Machine-learning estimates, not calculations

Within ML-r²SCAN+rVV10, P-6m2 LiPd(10-11) on Fm-3m Cu(100) is found to have a work of separation of 2.73 J/m².
Within ML-r²SCAN+rVV10, Ba2HfS4(001) on a Cs2SnCl6(110) substrate is found to have a work of separation of 0.22 J/m².
Pnma Ir3Si4(100) on R-3c LaCuO3(01-12) was studied in ML-r²SCAN+rVV10, where its work of separation equals 5.12 J/m².
C2/m Ga4GeO8(001) on I-4 ZnIn2Te4(100) was studied in ML-r²SCAN+rVV10, where its work of separation equals 0.32 J/m².